Please note that all values here are machine-learned estimates of the indicated method's results, not actual calculations or measurements. Some random noise has been added.

The binding energy of the complex for neutral pair from neutral constituents (> 0 is attractive) obtained with ML-estimated DFT-HSE06 for the vacancy–Fe complex (VN–FeB) in cubic BN (boron nitride) (F-43m) is 3.09 eV.
We consider an added Ti atom on top of the layer in the first coordination shell of Bi at a site normally held by W in tungsten disulfide monolayer, for which the ML-estimated DFT-HSE06 neutral-pair binding energy is 3.17 eV.
The ML-estimated DFT-HSE06 number for the pairing energy (neutral defects, positive = bound) of Pd$_\text{i}$–Ti$_\text{Be}$ in wurtzite beryllium oxide is 1.8 eV.
With exchange and correlation described by ML-estimated DFT-HSE06, the E_bind for neutral pair from neutral constituents (positive = bound) for an Ag–B defect pair (Ag(Si)–B(Si)) in zinc blende SiC is about 0.52 eV.
For the binding energy (positive if they attract) (between neutral defects) for interstitial Cr next to interstitial Sc in bixbyite In2O3 (Ia-3), the ML-estimated DFT-HSE06 value is about 0.5 eV.
We consider the Al_{Ti}–Ti_{i} complex in tetragonal strontium titanium trioxide, for which the ML-estimated DFT-HSE06 binding energy Eb (neutral pair from neutral constituents, positive means attraction) is 3.43 eV.
The entry for a Zn_Ga-Cl_P pair in 3C-gallium phosphide records the ML-estimated DFT-HSE06 complex binding energy (> 0 is attractive) for neutral pair from neutral constituents as 2.42 eV.
Entry for a molybdenum–aluminum defect pair (Moᵢ–Al(Ga)) in 3C-gallium phosphide: ML-estimated DFT-HSE06 binding energy E_b for neutral defects (positive means attraction) = 0.60 eV.
ML-estimated DFT-HSE06 predicts the association energy for neutral defects (energy cost of separating the pair) for a pair made of strontium replacing scandium and interstitial chromium in cubic scandium sesquioxide (Ia-3, no. 206) to be 4.4 eV.
Note on the P_O-V_O complex in cassiterite (tin(IV) oxide): binding energy (positive if they attract) (between neutral defects) with ML-estimated DFT-HSE06 is about 1.99 eV.
[ML-estimated DFT-HSE06] The binding energy E_b (positive means attraction) for neutral pair from neutral constituents for interstitial boron complexed with interstitial copper (B_i–Cu_i) in hafnium zirconate (HfZrO4) (Pc, compositionally ordered alloy) is -0.06 eV.
If ML-estimated DFT-HSE06 is used for a Se-on-O substitution paired with Sc at an interstitial site in alpha-quartz SiO2 (P3_221), the resulting binding energy (positive if they attract) (between neutral defects) is about 0.0 eV.
